Source of all values: a machine-learned model estimating the named method's output, not calculations or measurements. Some random noise has been added.

Here the interface segregation energy for the BaGe6/Si(110) interface with an extra W atom between lattice sites (remark: an idealized interface) is given by ML-estimated r2SCAN as about -1.0 eV.
The neutral-pair binding energy (positive when the pair is more stable than its separate neutral parts) for the Br_Si substitutional defect directly beside one H atom in an interstitial position in silicon, according to ML-estimated HSE06, is about 1.83 eV.
For the Ni(111)/ZrO2(100) (polar orthorhombic hafnia structure) boundary decorated with 9.1 atoms of B per square nanometre (remark: this method failed a lab check: a work of adhesion's change between two substrates), the ML-estimated r2SCAN+rVV10 work of separation (relaxed separated slabs minus the joined interface, per unit area, with the impurity on its preferred side) is about 1.79 J/m2.
In the ML-estimated HSE06 description of the S-on-F substitution as a nearest neighbour of Te at a site normally held by F in fluorite CaF2, the defect-pair binding energy (all species neutral, positive for attraction) is 2.1 eV.
With the ML-estimated HSE06 functional, the total vacancy-dopant binding energy for a monovacancy with two S substituted in its first shell in germanium (remark: all defects neutral) works out to about 4.8 eV.
Density functional theory with ML-estimated HSE06 puts the pair binding strength (energy by which the neutral pair lies below its separate neutral constituents) for H at an interstitial site with interstitial Au as its nearest neighbour in SiGe, ordered as zinc blende (the real alloy is random) at about 1.3 eV.
Evaluating the segregation energy (final minus initial energy as the dopant leaves the semiconductor interior for the best interface site) for Al occupying one Ge site placed at the Na-on-Ge(111) interface (remark: an idealized interface) with ML-estimated r2SCAN gives about -0.1 eV.
For reference, the ML-estimated HSE06 total complex binding energy (summed formation energies of the neutral constituents minus that of the neutral cluster) for the SnSbV cluster in Ge (Fd-3m) is 1.9 eV.
In the ML-estimated HSE06 description of a single Sb atom replacing Si immediately neighbouring an extra C atom between lattice sites in SiGe (F-43m), the pairing energy (isolated neutral defects minus neutral pair, positive if bound) is 1.1 eV.
Within ML-estimated HSE06, the neutral binding energy (referenced to the two isolated neutral defects, positive if pairing is favoured) for a complex of the Ni interstitial and a single S atom replacing O at nearest-neighbour separation in La2O3 comes to 0.43 eV.
If you need the work of separation (relaxed, with the impurity staying on whichever surface gives the lower energy) for the Au(001)/rutile-type IrO2(110) stack with C at a coverage of 1/3 ML between the layers (remark: not checked against measurements), ML-estimated r2SCAN gives 0.91 J/m².
The value we adopt for the ML-estimated r2SCAN bulk-to-interface transfer energy (dopant energy at the best interface site minus that in the semiconductor) of an interface between Ca and Si(001) containing the Te-on-Si substitution (remark: an idealized interface) is -4.3 eV.
